A fitted model's guesses for known or invented materials (not first-principles results).

1. ordered Cd0.5Zn0.5GeSb2 (I-4, tetragonal), vacant cadmium site (Va(Cd)), Δμ at the growth limit of lowest defect ΔH_f: ML-r2SCAN with HSE06 band edges (remark: further charges may be stable) formation energy with Fermi level in mid gap 1.0 eV
2. hexagonal perovskite Ba5Ta4O15, yttrium atom occupying a tantalum lattice site (Y(Ta)), Δμ at the growth limit of lowest defect ΔH_f: ML-r2SCAN with HSE06 band edges (remark: further charges may be stable) formation energy with Fermi level in mid gap 0.3 eV
3. ZrMoO (P4/nmm, tetragonal): ML-r2SCAN, quasi-harmonic to first order mean linear thermal expansion at 300 K by r2SCAN 7 10⁻⁶/K
4. Ni4B3 on top of Si(100), with Zn segregated at the interface: ML-DFT (r2SCAN) interface energy 0.8 J/m²
5. ordered Sr0.5Ca0.5Zn2Cr6 (P4/mmm, tetragonal): ML-DFT (r2SCAN) predicted band gap 0.0 eV
6. NiZrF6 (Fm-3m, cubic): ML-DFT (r2SCAN) hole mass 19 m_e
7. ZrRhIn2 (Pnma, orthorhombic), (120) slab: ML-DFT (r2SCAN) surface energy 1.2 J/m2
8. Ti5Te4 on top of Si(110): ML-r2SCAN with HSE06 band edges (remark: this method failed a lab check) electron barrier 0.4 eV
9. FeSCl7 (P21/c): ML-r2SCAN+U+rVV10 and HSE06 static dielectric constant 5.1
10. HfThTi2O8 (C2, monoclinic), vacant hafnium site (Va(Hf)): ML-r2SCAN with HSE06 band edges (remark: further charges may be stable) transition level above valence band (0/-1) 1.5 eV
11. Tb3ReS7 (Cmcm, orthorhombic): ML-DFT (r2SCAN) phonon-limited resistivity at 300 K 171 μΩ cm
12. W2C(010) (Pbcn) grown on LaRu2(111) (Fd-3m): ML-r2SCAN+rVV10 (remark: this method failed a lab check) work of separation 4.0 J/m²